## Si0.5Ge0.5/Si0.53125Ge0.46875 heterojunction on a (110) GaAs substrate
ML-HSE06 + spin-orbit coupling results
remark: this method failed a lab check
electron barrier from the first layer into the second: -0.03 eV

## In0.125Ga0.875As/Al0.3125Ga0.6875As0.875Sb0.125 heterojunction on a (001) GaAs substrate
ML-HSE06 + spin-orbit coupling results
remark: this method failed a lab check
electron barrier from the first layer into the second: 0.39 eV

## In0.375Al0.625As0.8125P0.1875/In0.625Al0.375As on GaAs(001)
ML-HSE06 + spin-orbit coupling results
remark: this method failed a lab check
electron barrier from the first layer into the second: -0.32 eV

## In0.25Ga0.75As/Al0.9375Ga0.0625As0.625Sb0.375 heterojunction on a (001) InP substrate
ML-HSE06 + spin-orbit coupling results
remark: this method failed a lab check
electron barrier from the first layer into the second: 0.77 eV

## Ge0.9375Sn0.0625/Al0.125Ga0.875As heterojunction on a (001) In0.625Ga0.375As substrate
ML-HSE06 + spin-orbit coupling results
remark: this method failed a lab check
electron barrier from the first layer into the second: 0.26 eV

## CdS0.0625Te0.9375/Hg0.375Cd0.625S0.25Te0.75 heterojunction on a (001) Hg0.5Cd0.5Te substrate
ML-HSE06 + spin-orbit coupling results
remark: this method failed a lab check
electron barrier from the first layer into the second: -0.58 eV

## In0.0625Ga0.9375As0.8125P0.1875/In0.3125Ga0.6875P heterojunction on a (001) GaAs substrate
ML-HSE06 + spin-orbit coupling results
remark: this method failed a lab check
electron barrier from the first layer into the second: 0.24 eV

## GaAs0.875P0.125/AlP heterojunction on a (110) GaP substrate
ML-HSE06 + spin-orbit coupling results
remark: this method failed a lab check
electron barrier from the first layer into the second: -0.39 eV

## ZnSe0.9375Te0.0625/Al0.125Ga0.875As on GaAs(110)
ML-HSE06 + spin-orbit coupling results
remark: this method failed a lab check
electron barrier from the first layer into the second: 0.03 eV

## Hg0.4375Cd0.5625Te/Hg0.5Zn0.0625Mg0.4375Te heterojunction on a (110) InSb substrate
ML-HSE06 + spin-orbit coupling results
remark: this method failed a lab check
electron barrier from the first layer into the second: 0.31 eV

## In0.3125Ga0.6875As0.75P0.25/Al0.25Ga0.75As0.5625Sb0.4375 heterojunction on a (110) Ge substrate
ML-HSE06 + spin-orbit coupling results
remark: this method failed a lab check
electron barrier from the first layer into the second: 0.23 eV

## Si0.53125Ge0.46875/AlAs0.125P0.875 heterojunction on a (001) Si0.5Ge0.5 substrate
ML-HSE06 + spin-orbit coupling results
remark: this method failed a lab check
electron barrier from the first layer into the second: -0.24 eV

## In0.25Al0.75As0.75P0.25/GaSb heterojunction on a (001) GaAs substrate
ML-HSE06 + spin-orbit coupling results
remark: this method failed a lab check
electron barrier from the first layer into the second: 0.06 eV

## In0.1875Al0.8125As/In0.5Ga0.5As on In0.3125Ga0.6875As(001)
ML-HSE06 + spin-orbit coupling results
remark: this method failed a lab check
electron barrier from the first layer into the second: -0.71 eV

## GaSb/In0.3125Ga0.6875P heterojunction on a (001) InP substrate
ML-HSE06 + spin-orbit coupling results
remark: this method failed a lab check
electron barrier from the first layer into the second: -0.34 eV

## Al0.9375Ga0.0625As/Al0.625Ga0.375As heterojunction on a (001) In0.5Al0.5As substrate
ML-HSE06 + spin-orbit coupling results
remark: this method failed a lab check
electron barrier from the first layer into the second: 0.11 eV